Surrogate-model predictions.

At the ML-r²SCAN+rVV10 with HSE06 band edges level, a film of rhombohedral BaTiO<sub>3</sub> (11-20) on Ag<sub>2</sub>SiO<sub>3</sub> (010) shows an E<sub>v</sub>(BaTiO<sub>3</sub>) - E<sub>v</sub>(Ag<sub>2</sub>SiO<sub>3</sub>) of -0.73 eV. According to ML-DFT-HSE06, As<sub>2</sub>O<sub>5</sub>Pb in No. 14 has a predicted band gap of 4.48 eV. At the ML-DFT-r2SCAN level, an Al<sub>2</sub>Nb<sub>2</sub>Ru(2 2 1) slab in No. 58 shows a surface energy γ of 2.23 J/m2. At the ML-HSE06+D3 level, a neutral missing sulfur atom in Ga<sub>4</sub>MnS<sub>8</sub>Zn in No. 81 (sulfur-rich environment) shows a ΔE<sub>f</sub> of 2.87 eV. At the ML-DFT-r2SCAN level, a GeHf<sub>2</sub>Si<sub>3</sub>(1 1 0) slab in No. 99 shows a vacuum work function of 4.11 eV. At the ML-DFT-r2SCAN level, an As<sub>2</sub>Pt(0001) slab in No. 166 shows a vacuum work function of 4.99 eV. According to an ML model of a dielectric-dependent hybrid + spin-orbit coupling, the interface of β-Al<sub>0.5</sub>In<sub>0.5</sub>GaO<sub>3</sub> with β-Al<sub>1.5</sub>In<sub>0.25</sub>Ga<sub>0.25</sub>O<sub>3</sub>, (−201) orientation, at the in-plane lattice constant of β-AlGaO<sub>3</sub> (remark: this method failed a lab check) has an E<sub>v</sub>(β-Al<sub>0.5</sub>In<sub>0.5</sub>GaO<sub>3</sub>) - E<sub>v</sub>(β-Al<sub>1.5</sub>In<sub>0.25</sub>Ga<sub>0.25</sub>O<sub>3</sub>) of 0.64 eV. According to ML-DFT-r2SCAN, a Pd<sub>4</sub>VZn(1 0 2) slab in No. 123 has a surface energy γ of 1.67 J/m2. At the ML-r²SCAN+rVV10 level, a Ga<sub>2</sub>Se<sub>4</sub>Zn(0 0 1) slab in No. 121 shows an ionisation energy of 5.68 eV. At the ML-DFT-r2SCAN level, NiPd2Pt2 in R-3m shows a bare plasma frequency ω<sub>pl</sub> of 6.51 eV. At the ML-r²SCAN+rVV10 level, Fddd TiSi2(111) on P63/mmc AlTi4N3(0001) (remark: this method failed a lab check) shows a work of separation per unit area of 4.12 J/m2. At the ML-DFT-r2SCAN level, a stack with a mixed oxide of actinium (50%) and samarium (50%) between amorphous SiO<sub>2</sub> and amorphous HfO<sub>2</sub> (remark: a learned potential made the glass; this method failed a lab check; the HfO2 is largely crystalline) shows a change in threshold voltage of -0.558 V. At the ML-r²SCAN+rVV10 with HSE06 band edges level, P4/mmm TiAlN2(001) [rock salt (100)] on Pnma CuSbS2(001) (remark: this method failed a lab check) shows an electron injection barrier of 0.60 eV. According to ML-DFT-r2SCAN, ClCsO<sub>3</sub> in No. 160 has an incompressibility of 18.0 GPa. At the ML-r²SCAN+rVV10 level, a-Zr<sub>0.49</sub>Ti<sub>0.29</sub>Al<sub>0.22</sub>O<sub>1.89</sub> (remark: a learned potential made the glass) shows an energy of formation of -3.47 eV atom⁻¹. At the ML-DFT-HSE06 level, a missing fluorine atom in AlBa<sub>3</sub>F<sub>9</sub> in No. 62 (remark: further charges may be stable) shows a (−1/0) thermodynamic transition level above the valence band edge of 8.03 eV.